Estimated by a model fitted to DFT

We ran ML-estimated HSE06 on a complex of Li occupying one Zr site and Sb on the Zr sublattice at nearest-neighbour separation in monoclinic ZrO2 and found that its binding energy, neutral complex from neutral partners is 3.28 eV.
We ran ML-predicted DFT-HSE06 on vanadium at the Si position neighboring Sn at the Si position in 4H-SiC (P6₃mc) and found that its binding energy (positive if they attract) (Sn_Si(0) + vanadium_Si(+1) → Sn_Si–vanadium_Si(+1)) is 0.12 eV.
When the Se-on-O substitution directly beside the Ga_Zr substitutional defect in HfZrO4 (Pc) (an ordered alloy) is calculated with estimated HSE06, the binding energy associated with Ga_Zr(-1) + Se_O(+4) → Ga_Zr–Se_O(+3) is 2.46 eV.
When N substituting for O beside Ag replacing a Hf atom in polar orthorhombic HfO2 is calculated with ML-HSE06 (remark: shallow levels aren't counted), the location of ε(+1/0) above the valence band edge is 2 eV.
We ran ML-predicted HSE06 on a N_O substitution beside Al replacing a Si atom in α-quartz SiO2 and found that its energy released by the reaction Al_Si(+1) + N_O(+1) + h⁺ → Al_Si–N_O(+3) is 3.19 eV.
We ran ML-HSE06 on substitutional Ti on the Al site and one Li atom in an interstitial position on neighbouring sites in wurtzite AlN (P63mc) (remark: shallow levels aren't counted) and found that its (0/-1) level measured from the valence band maximum is 5.52 eV.
When the 1NN complex of an interstitial Fe atom with Zn occupying one Si site in c-Si is calculated with ML-estimated HSE06, the binding energy (positive if they attract) (between neutral defects) is 1.72 eV.
We ran ML-r2SCAN on migration of interstitial Si in GaN (P63mc) (wurtzite, charge 0) and found that its rate-limiting migration barrier is 1.24 eV.
We ran ML-estimated HSE06 on a nearest-neighbor pair of a Zr_Al substitution and Mo on the Al site in α-Al2O3 and found that its energy lowering upon pairing, Mo_Al(+1) + Zr_Al(+1) → Mo_Al–Zr_Al(+2) is -0.17 eV.
We ran estimated HSE06 on the In_Ga-Mo_Ga complex in β-Ga2O3 (remark: shallow levels aren't counted) and found that its transition level above valence band (+1/0) is 3.14 eV.
We ran estimated HSE06 on the Mo_Ga-Si_Ga complex in zinc-blende GaAs and found that its fixed-charge binding energy (q = 0) is 0.35 eV.
When the 1NN complex of Cl on the N sublattice with As substituting for N in c-BN is calculated with surrogate HSE06, the binding energy evaluated at the valence band's top is -1.02 eV.
We ran ML-predicted HSE06 on Ge on C's site next to Zn on C's site in C (Fd-3m) (remark: shallow levels aren't counted) and found that its CBM-referenced depth of ε(-1/-2) is 0.9 eV.
We ran estimated HSE06 on As on O's site next to Ge on La's site in hexagonal La2O3 (remark: shallow levels aren't counted) and found that its transition level above valence band (+4/+2) is 2.1 eV.
When Fe_Ti + V_Ti complex, q = 0 in TiO2 (I41/amd) (anatase) is calculated with surrogate r2SCAN, the hopping barrier for long-range diffusion is 2.38 eV.
We ran ML-HSE06 on Sn on Y's site next to Zr on Y's site in bixbyite Y2O3 and found that its binding energy (positive if they attract) (between neutral defects) is 2.14 eV.